| compound | symmetry | functional | resistivity at 300 K [μΩ cm] |
|---|---|---|---|
| La2Mg4Ga5Pd | R-3m, No. 166 | ML-r2SCAN | 30.6 |
| HfIrSn | P-62m | ML-PBEsol | 62 |
| Hf2Ta2B3C2 | Pm | ML-r2SCAN | 20.6 |
| ErNi4B | P6/mmm, No. 191 | ML-r2SCAN | 17.7 |
| Ti2Ni9Pd | P4/mmm, No. 123 | ML-r2SCAN | 19.7 |
| TiMn4B4N2 | R-3m, No. 166 | ML-r2SCAN | 56 |
| Sr3Y3CuAu2 | Pnnm, No. 58 | ML-PBEsol | 106 |
| ScOsGe | Pnma | ML-r2SCAN | 84 |
| Nb3Pt | Pm-3n, No. 223 | ML-r2SCAN | 160 |
| YCuAl2 | Cmmm | ML-r2SCAN | 17.3 |
| Sr4CaSi2 | Pnma, No. 62 | ML-r2SCAN | 142 |
| CuSn | P63/mmc, No. 194 | ML-r2SCAN | 5.8 |
| Ba2PdSn2 | C2/m, No. 12 | ML-r2SCAN | 92 |
| Zr2Ti2C3 | R-3m | ML-r2SCAN | 21.4 |
| MnAu4 | Cmcm, No. 63 | ML-r2SCAN | 7.7 |
| Ga3Te2 | I4/mmm, No. 139 | ML-PBEsol | 22.4 |
| YScSi3Ag2Pt6 | P-43m, No. 215 | ML-PBEsol | 37.1 |
| Hf6Ni7Ga16 | Fm-3m, No. 225 | ML-r2SCAN | 56 |
| ScMnB3C | Pbam, No. 55 | ML-r2SCAN | 50 |
| Sc2B2N | R-3m | ML-PBEsol with spin–orbit coupling | 14.2 |
| Fe3In2Se2 | P-6, No. 174 | ML-r2SCAN | 104 |
| ZnRhSn2 | Cmcm, No. 63 | ML-r2SCAN | 27.7 |
| Ba2NiAs2 | C2/m, No. 12 | ML-r2SCAN | 122 |
| ScAg2In | Fm-3m | ML-r2SCAN | 18.6 |
| NH4Te2 | I-42m, No. 121 | ML-r2SCAN | 38.0 |
| Sr3Bi13Pd3Ru | I4mm, No. 107 | ML-r2SCAN | 81 |
| Fe2Cu2Sn2Rh | P4/mmm, No. 123 | ML-PBEsol with spin–orbit coupling | 26.1 |
| CaIr2Si | I41/amd, No. 141 | ML-r2SCAN | 56 |
| CaBe2Ge2 | I4/mmm | ML-r2SCAN | 29.3 |
| Sr8Ca2Sc12Cu27 | I4/mcm, No. 140 | ML-PBEsol | 59 |
| TiVCrNiIr2 | Amm2, No. 38 | ML-PBEsol with spin–orbit coupling | 48 |
| Ta3Nb9Sb3W | P-42m, No. 111 | ML-PBEsol with spin–orbit coupling | 71 |